Surrogate-model predictions

monoclinic HfO2 (P2_1/c, monoclinic), strontium–rhenium complex (Sr(Hf)–Re(Hf)) by surrogate DFT-HSE06 (remark: shallow levels aren't counted) → (2-/3-) triple acceptor level above the valence band 5.3 eV
α-GaN, cobalt–iron complex (Co(i)–Fe(Ga)) by estimated DFT-HSE06 → complex binding energy for (Fe(Ga)-Co(i))^{••} formed from Fe(Ga)^{×} + Co(i)^{••} (energy cost of separating the pair) 0.37 eV
alpha-Al2O3 (R-3c), Sn on Al's site next to interstitial Na by estimated DFT-HSE06 → complex binding energy for (Sn(Al)-Na(i))′′ formed from Sn(Al)′ + Na(i)′ (energy cost of separating the pair) 1.19 eV
4H-CSi, scandium–nitrogen complex (Sc(Si)–N(Si)) by estimated DFT-HSE06 → complex binding energy for neutral pair from neutral constituents (energy cost of separating the pair) 2.58 eV
diamond-cubic Ge (Fd-3m), Al on Ge's site next to interstitial C by ML-DFT-HSE06 (remark: shallow levels aren't counted) → (+/0) donor level above the valence band 0.08 eV
diamond cubic Si (Fd-3m), As on Si's site next to B on Si's site by ML-DFT-HSE06 → complex binding energy for neutral pair from neutral constituents (energy cost of separating the pair) 1.51 eV
monoclinic O2Zr (P2_1/c, monoclinic), manganese–tantalum complex (Mn(i)–Ta(Zr)) by estimated DFT-HSE06 (remark: shallow levels aren't counted) → (0/-) acceptor level above the valence band 4.73 eV
alpha-quartz SiO2 (P3221), Cd on Si's site next to interstitial Be by ML-estimated DFT-HSE06 (remark: shallow levels aren't counted) → (0/-) acceptor level above the valence band 6.19 eV
HfZrO4 (Pc), Fe on Hf's site next to Y on Hf's site, an ordered alloy by ML-estimated DFT-HSE06 → complex binding energy for Fermi level in the middle of the gap (energy cost of separating the pair) -0.09 eV
wurtzite AlN (P63mc), interstitial Li next to interstitial Na by estimated DFT-HSE06 → complex binding energy for neutral pair from neutral constituents (energy cost of separating the pair) 1.53 eV
bixbyite In2O3 (Ia-3, cubic), oxygen–copper complex (O(i)–Cu(In)) by ML-estimated DFT-HSE06 → complex binding energy for neutral pair from neutral constituents (energy cost of separating the pair) 1.41 eV
zinc-blende GeSi, nitrogen–boron complex (N(Ge)–B(Ge)), ordered alloy phase by surrogate DFT-HSE06 → complex binding energy for (B(Ge)-N(Ge))^{×} formed from B(Ge)′ + N(Ge)^{•} (energy cost of separating the pair) 0.17 eV
rutile GeO2 (P4_2/mnm, tetragonal), vacancy–indium complex (Vac(O)–In(Ge)) by ML-predicted DFT-HSE06 → complex binding energy for (In(Ge)-Vac(O))^{•} formed from In(Ge)′ + Vac(O)^{••} (energy cost of separating the pair) 1.15 eV
Ga2O3 (C2/m), Mo migration by the interstitial mechanism, β-phase, charge +1 by surrogate DFT-HSE06 → migration barrier 0.84 eV